Machine-learning estimates, not calculations

ML-r2SCAN meta-GGA predicts that diffusion of interstitial Ni in bixbyite Y2O3 in Ia-3, #206 (singly positive) has a migration barrier of 0.92 eV.
ML-r2SCAN meta-GGA predicts that diffusion of interstitial Br in garnet Y3Al5O12 in Ia-3d, #230 (singly negative) has a migration barrier of 1.02 eV.
ML-estimated r2SCAN meta-GGA predicts that P migration by the interstitial mechanism in GaAs in F-43m (zinc-blende, charge +3) has a migration barrier of 1.23 eV.
ML-predicted r2SCAN meta-GGA predicts that diffusion of interstitial W in GaN (net charge 0) has a migration barrier of 1.56 eV.